# Predictions of a model fitted to DFT for known or invented materials (not calculations)

Within ML-RPBE, Dy2Au2Ga (110) in P4_2/mnm, no. 136 is found to have an adsorption energy of atomic nitrogen at the GGA-RPBE level of -0.86 eV.
A vacancy on the Co sublattice (V_Co) in Co2ScGaO4 in P-3m1, no. 164 was studied in ML-r²SCAN with HSE06 band edges (remark: further charges may be stable), where its (0/-) acceptor level above the valence band equals 0.58 eV.
Within ML-r²SCAN+rVV10, CaAgMo6N5 in Fm-3m, no. 225 is found to have a compression modulus of 256 GPa.
Within ML-DFT (r2SCAN), Y4AlSnN2 in R-3, no. 148 is found to have a free-carrier plasma frequency of 3.28 eV.